At the ML-r2SCAN level, Sc3In on AlGaAs2(001) shows an interfacial energy of -1.24 J/m².
According to ML-r2SCAN, TiIr on AlSb(001) has an interfacial energy of 0.64 J/m².
At the ML-r2SCAN level, Ta3B4 on GaN(0001) shows an interfacial energy of 1.20 J/m².
At the ML-r2SCAN level, ScAs on 4H-SiC(0001) shows an interfacial energy of 2.02 J/m².